None of the values below was calculated or measured; each is a machine-learned estimate of what the named method would yield. Some random noise has been added.

Modelling Ti_i–Ag_i in ZrHfO4 (Pc, #7, ordered alloy) with ML-predicted HSE06, one finds that the E_b for neutral pair from neutral constituents (isolated defects minus complex) is 0.3 eV.
Note on silver at an interstitial site held at a vacancy with three S on neighbouring lattice sites in diamond-cubic Ge (No. 227): capture energy (drop in energy on adding one neutral interstitial to the neutral cluster) with ML-predicted HSE06 is 2.29 eV.
With the ML-predicted r2SCAN functional, the relaxed interfacial work of separation for the Zn(0001)/Ti-terminated 211 MAX-type Ti2AlC(0001) interface after the addition of chromium at 0.56 monolayer coverage (remark: not checked against measurements) works out to 3.1 J/m².
In the ML-predicted r²SCAN+rVV10 description of Bi(0001) on V-terminated aluminium diboride-type VB2(0001) with 1.1e15 boron atoms per square centimetre between them (remark: this method has passed no lab check, and failed one on pairs that react), the work of separation is 0.9 J/m².
Our ML-predicted r2SCAN estimate of the interface segregation energy (lowest-energy interface site minus semiconductor bulk site) for Sc5Si3 on Ge(001) with manganese at an interstitial site at the interface (remark: an idealized interface) is -2.8 eV.
ML-predicted r2SCAN segregation energy (minimum dopant energy over interface sites minus its energy within the semiconductor) for bismuth substituting for Si at the interface that Si(110) forms with Pb (remark: an idealized interface): -1.8 eV.
Question: For As_O–Au_i in wurtzite zinc monoxide (P6_3mc), what is the binding energy (positive if they attract) (between neutral defects) in ML-predicted HSE06? Answer: 1.3 eV.
The ML-predicted HSE06 data give the binding energy (positive if they attract) (between neutral defects) for the (Br_{Si} + Ni_{Ge}) complex in zinc-blende Si0.5Ge0.5 (alloy in an ordered configuration) as 2.0 eV.
For reference, the ML-predicted r²SCAN+rVV10 separation energy per unit area (after relaxation, impurity kept on the side that minimizes the energy) for an overlayer of Cu(001) on rock salt-type ZrN(001) with 8.4 atoms of nitrogen per square nanometre at the buried interface (remark: this method has passed no lab check, and failed one on pairs that react) is 2.6 J/m².
In the ML-predicted HSE06 description of the (W_Al + Mo_i) complex in theta-alumina, the complex binding energy (neutral pair from neutral constituents, positive means attraction) is 2.5 eV.
Applied to C-terminated ζ-Fe2N-type W2C(110) covered first with oxygen at an areal density of 11.3 nm^-2 and then with In(101) (remark: this method has passed no lab check, and failed one on pairs that react), ML-predicted r²SCAN+rVV10 gives the relaxed work of adhesion as 1.46 J/m².
Entry for one fluorine atom in an interstitial position sitting between the a-Ba0.8La0.2O1.1 film and the Si(001) surface (remark: an idealized interface; a learned potential made the glass): ML-predicted r2SCAN minimum segregation energy (interface minus semiconductor interior, at the most favourable site) = about -3.2 eV.
Based on ML-predicted HSE06, the association energy for neutral defects (positive means attraction) for a P–H defect pair (P(Si)–H(i)) in disilicon dinitride oxide (Cmc21) is estimated at about 1.9 eV.
The ML-predicted r2SCAN prediction for the dopant segregation energy (best interface site relative to the semiconductor interior, negative if the interface is preferred) of platinum at an interstitial site at the junction of a-Al2Hf2O7 and Si(001) (remark: an idealized interface; a learned potential made the glass) is about -0.9 eV.
Our ML-predicted HSE06 estimate of the binding energy Eb (neutral pair from neutral constituents, positive = bound) for the Sc–As complex (Sc_i–As_O) in monoclinic ZrO2 (#14) is 3.06 eV.
The ML-predicted HSE06 number for the complex binding energy (positive if bound) for neutral defects of Br on N's site next to interstitial Pt in wurtzite GaN (P63mc) is about 0.9 eV.
According to ML-predicted r2SCAN, the interface segregation energy for the ZrPt3/Si(111) heterointerface hosting the antimony-on-Si substitution (remark: an idealized interface) equals about -1.2 eV.
The entry for the (H_O + Zn_i) complex in rutile GeO2 records the ML-predicted HSE06 binding energy (positive if they attract) (between neutral defects) as 1.8 eV.
